Every entry in this file is a machine-learned estimate of what the listed functional would return, not a calculated or measured result. Some random noise has been added.

In the estimated HSE06 description of a vacancy decorated with two Ga and one N on adjacent substitutional sites in germanium (remark: all defects neutral), the total binding energy is about 2.72 eV.
This section concerns the Au(111)/C49-structured TiSi2(111) interface after the addition of 8.7 atoms/nm² of B (remark: not checked against measurements), whose relaxed interfacial work of separation in estimated r2SCAN is about 1.2 J/m^2.
Applied to a defect pair of P substituting for Ge and an interstitial Cu atom (P_Ge–Cuᵢ) in zinc-blende SiGe (F4̄3m, an ordered alloy), estimated HSE06 gives the binding energy E_b (energy released on pairing) for neutral pair from neutral constituents as 0.4 eV.
What does estimated r2SCAN give for the energy of segregation (dopant at the optimal interface site minus dopant in the semiconductor) of NbIr on Si(100) with one C atom in place of a host Si atom at the interface (remark: an idealized interface)? about -1.77 eV.
The predicted segregation energy (minimum dopant energy over interface sites minus its energy within the semiconductor) for the Cr/SiGe(100) heterointerface hosting Sn substituting for Si (remark: an idealized interface), using estimated r2SCAN, is 0.12 eV.
If estimated HSE06 is used for a F_O-Fe_Ti pair in anatase titania, the resulting binding energy (positive if they attract) (between neutral defects) is 3.9 eV.
Checked the estimated HSE06 stepwise interstitial binding energy for a cluster of three N substituted next to a vacancy in diamond cubic Si (Fd-3m) with a single Co interstitial attached (remark: all defects neutral) and got 1.0 eV.
If you need the interstitial trapping energy for interstitial vanadium attached to a complex of one vacancy and three Zn on adjoining lattice sites in diamond cubic Si (Fd3̄m, #227) (remark: all defects neutral), estimated HSE06 gives about 1.80 eV.
Note on Bi(0001)/Sc-terminated ScB2(0001) with Si at a dose of 5.4e14 cm^-2 between film and substrate (remark: this method has passed no lab check, and failed one on pairs that react): relaxed work of separation with estimated r²SCAN+rVV10 is 1.1 J/m^2.
We report the estimated r²SCAN+rVV10 interfacial work of separation (both surfaces relaxed, impurity retained by the one that binds it more strongly) for an interface holding O impurities at 5.7e14 cm⁻² between NiAl(110) and Ti-terminated TiB2(0001) (remark: this method has passed no lab check, and failed one on pairs that react) as 1.9 J/m^2.
